Rough figures, taken from calculations and perturbed at random

| crystal | symmetry | case | functional | remark | result |
|---|---|---|---|---|---|
| GeO2 | P3121 | N_O–V_O pair carrying total charge -1, α-quartz | approximate r2SCAN | At the highest saddle the closed shell isn't the lowest electronic state | kinetic barrier to long-range diffusion (in all three dimensions) 2.96 eV |
| germanium | - | Li_i(+1) | approximate r2SCAN | - | migration barrier (in all three dimensions) 0.33 eV |
| ZrO2 | P21/c | Ag(i) carrying total charge +2, monoclinic, unpaired electrons: 1 | approximate HSE06 | - | migration barrier (in all three dimensions) 2.86 eV |
| BN | P63/mmc | diffusing Au interstitials with charge -1, hexagonal | approximate HSE06 | - | migration barrier (within the (0 0 1) plane) 0.04 eV |
| GaN | - | As substituting N and migrating via a N vacancy [+1], wurtzite | approximate r2SCAN | - | long-range migration barrier (in all three dimensions) 4.08 eV |
| GaP | F-43m | vacancy-assisted N on P sites (with V_P) [+1], zinc-blende | approximate r2SCAN | At the lowest form or the saddle a carrier is only weakly bound, and spreads over much of the supercell | hopping barrier for long-range diffusion (in all three dimensions) 3.17 eV |
| Sc2O3 | - | Cl_O-V_O pair in charge state +3, bixbyite | approximate r2SCAN | - | long-range migration barrier (in all three dimensions) 2.42 eV |